# Predictions of a model fitted to DFT for known or invented materials

ML-r2SCAN+rVV10 predicts that Ti(0001) with a Ti3Ge(110) overlayer (remark: this method failed a lab check) has a work of interfacial separation of 3.9 J/m^2. ML-r2SCAN+rVV10 gives amorphous YZnON (35.4 at.% Y, 15.2 at.% Zn, 11.4 at.% O and 38 at.% N) (remark: a learned potential made the glass) a Young's modulus of 103 GPa. ML-r2SCAN and HSE06 gives CaFeO2 (C2/m) a static k value of 14. ML-r2SCAN+rVV10 with HSE06 band edges predicts that Fm-3m Pd(111) on P21/c As2Se3(010) (remark: this method failed a lab check) has an n-type Schottky barrier of 1.2 eV. ML-r2SCAN+rVV10 gives FrLi2SF (P63/mmc) a bulk modulus B_0 of 34 GPa. ML-r2SCAN+rVV10 with HSE06 band edges predicts that a TaSe2 contact to 1L SnO (remark: this method failed a lab check) has an n-type Schottky barrier of 3.1 eV. ML-r2SCAN predicts that Ca5PdGa2 (I4/mcm) has a bare plasma frequency ω_pl of 2.4 eV. ML-r2SCAN gives BiOS (I4/mmm) an electronic contribution to the dielectric constant from r2SCAN of 9. ML-r2SCAN+rVV10 gives amorphous Ba64Ti16Ni15Sr5 oxide (remark: a learned potential made the glass) a volumetric mass density of 5.3 g/cm^3. ML-r2SCAN predicts that Y3AlSi2 (Pnma) has a formation energy per atom of -0.7 eV atom⁻¹. ML-r2SCAN predicts that Na2MgHgAs2 (I-42d) has a bulk modulus B_0 of 42 GPa. ML-HSE06 + spin-orbit coupling predicts that Al0.6875Ga0.3125As/Al0.875Ga0.125As on InP(001) (remark: this method failed a lab check) has an electron barrier from the first layer into the second layer of -0.1 eV.